# Output of a DFT surrogate for known or invented materials (not first-principles results)

A neutral V_{B} center in CaMgBiB₂Pb [C2] (B-rich) was studied in ML-r2SCAN+rVV10, where its E_f equals 2.05 eV.
A neutral V_{Pd} center in MnPd₄Sc₅ [P4/mmm] (Pd-rich) was studied in ML-r²SCAN, where its E_f equals 1.99 eV.
Within ML-r²SCAN, a neutral V_{N} center in HfAlN₂ [R3̄m] (N-rich) is found to have an E_f of 3.62 eV.
A neutral V_{Co} center in Ga₃Rh₂Co [P4/mmm] (Co-rich) was studied in ML-r²SCAN, where its E_f equals 0.14 eV.
A neutral V_{Pb} center in PbSe₂ [P2₁/c] (Pb-rich) was studied in ML-r2SCAN+rVV10, where its E_f equals 1.67 eV.
A neutral V_{Te} center in Mo₂CuTe₄ [R3̄m] (Te-rich) was studied in ML-r2SCAN+rVV10, where its E_f equals 2.67 eV.
A neutral V_{Y} center in InYSr₂Te₅ [Cmc2₁] (Y-rich) was studied in ML-r2SCAN+rVV10, where its E_f equals 6.64 eV.
A neutral V_{Fe} center in Rh₂Co₅FeSc₂ [P4/mbm] (Fe-rich) was studied in ML-r²SCAN, where its E_f equals 1.97 eV.
Within ML-r²SCAN, a neutral Re vacancy in Nb5Re3 [Im-3m] (Re-rich) is found to have an E_f of 3.27 eV.
Within ML-r²SCAN, a neutral O vacancy in ErGeAsO [P4/nmm] (O-rich) is found to have an E_f of 6.09 eV.
A neutral N vacancy in Hf3TiSiBiN5 [P4122] (N-rich) was studied in ML-r²SCAN, where its E_f equals 2.77 eV.
A neutral V_{Ga} center in GaMn₂C [P2₁/m] (Ga-rich) was studied in ML-r²SCAN, where its E_f equals 1.45 eV.
Within ML-r2SCAN+U, a neutral V_{O} center in Ti₅Mg₅Li₂O₁₆ [P1] (O-rich) is found to have an E_f of 5.96 eV.
A neutral V_{Se} center in Cu₇Ge₆Bi₂Se₁₅ [R3̄m] (Se-rich) was studied in ML-r2SCAN+rVV10, where its E_f equals 1.23 eV.
Within ML-r²SCAN, a neutral V_{Ge} center in GaCo₄Ge₃ [R3] (Ge-rich) is found to have an E_f of 0.84 eV.
A neutral Ga vacancy in Ga2SnO3 [P-1] (Ga-rich) was studied in ML-r²SCAN, where its E_f equals 1.93 eV.